Task: estimate the ML-r2SCAN result for InSnBi in I4₁md.
Answer: shear modulus μ 15 GPa

Task: estimate the ML-r2SCAN+U result for CaMn₃SnO₈ in P2₁2₁2 (at 300 K).
Answer: lattice thermal conductivity κl in the absence of isotopic disorder 5 W/(m K)